Estimated by a model fitted to DFT

{"formula": "cubic ZrIr₃(100) on orthorhombic copper monotelluride (001)", "xc": "surrogate r2SCAN+rVV10", "work of separation [J/m²]": 2.25}
{"formula": "rhombohedral Ca₂PI(101̄4) on cubic KHgF₃(110)", "xc": "surrogate r2SCAN+rVV10", "work of separation [J/m²]": 1.51}
{"formula": "hexagonal Sc₅Ge₃(101̄1) on hexagonal Zr₅Si₃(101̄1)", "xc": "surrogate r2SCAN+rVV10", "work of separation [J/m²]": 3.16}
{"formula": "P4/mmm BaNb4O6(001) on Pnma NdScO3(101)", "xc": "surrogate r2SCAN+rVV10", "remark": "this method failed a lab check: work of separation", "work of separation [J/m²]": 2.07}
{"formula": "cubic aluminum phosphide (111)B on rhombohedral thallium antimony telluride (0001)", "xc": "surrogate r2SCAN+rVV10", "work of separation [J/m²]": 0.3}
{"formula": "B2 YbIn(110) on cubic cobalt monosilicide (110)", "xc": "surrogate r2SCAN+rVV10", "work of separation [J/m²]": 2.39}
{"formula": "cubic tetrairon nitride (111) on rhombohedral La₄Ti₃O₁₂(011̄2)", "xc": "surrogate r2SCAN+rVV10", "remark": "this method failed a lab check: work of separation", "work of separation [J/m²]": 1.61}
{"formula": "P-31c Ti3O(0001) on Fm-3m PtSn2(110)", "xc": "surrogate r2SCAN+rVV10", "work of separation [J/m²]": 3.18}
{"formula": "orthorhombic tin monosulfide (100) on cubic barium stannate (110)", "xc": "surrogate r2SCAN+rVV10", "work of separation [J/m²]": 0.89}
{"formula": "trigonal silicon ditelluride (0001) on orthorhombic yttrium fluoride (101)", "xc": "surrogate r2SCAN+rVV10", "remark": "this method failed a lab check: work of separation", "work of separation [J/m²]": 0.24}
{"formula": "tetragonal copper dialuminide (211) on cubic lanthanum(111)", "xc": "surrogate r2SCAN+rVV10", "work of separation [J/m²]": 2.62}
{"formula": "hexagonal tungsten carbide (101̄0) on hexagonal chromium disilicide (101̄0)", "xc": "surrogate r2SCAN+rVV10", "remark": "this method failed a lab check: work of separation", "work of separation [J/m²]": 3.79}
{"formula": "tetragonal Mo₃B₂(110) on hexagonal BaAg₅(101̄0)", "xc": "surrogate r2SCAN+rVV10", "work of separation [J/m²]": 2.55}
{"formula": "orthorhombic copper diselenide (001) on trigonal Ti₃O(101̄0)", "xc": "surrogate r2SCAN+rVV10", "work of separation [J/m²]": 3.95}
{"formula": "potassium(110) on calcium titanate (100)", "xc": "surrogate r2SCAN+rVV10", "remark": "this method failed a lab check: a work of adhesion's change between two substrates", "work of separation [J/m²]": 0.71}
{"formula": "tetragonal tantalum dioxide (100) on cubic TmAu(111)", "xc": "surrogate r2SCAN+rVV10", "work of separation [J/m²]": 1.97}